# ML estimates for possibly hypothetical materials

Ba6Sr5In2Cu2 [No. 12] was studied in ML-r²SCAN, where its E_form equals -0.14 eV/atom.